- Zr7Sc18Te16 (Immm): ML-r²SCAN predicted energy band gap 0.0 eV
- Cd(CH₄N₂S)₂(SCN)₂·2H₂O (P-1): ML-r2SCAN+rVV10 m_h 6 m_0